ML-r²SCAN+U gives SrNbF₆ in No. 2 a phonon contribution to the Helmholtz free energy (T = 1000 K) of -336 meV per atom.
ML-r²SCAN gives CaAl₂Ti₂O₈ in No. 147 a phonon contribution to the Helmholtz free energy (T = 1000 K) of -179 meV per atom.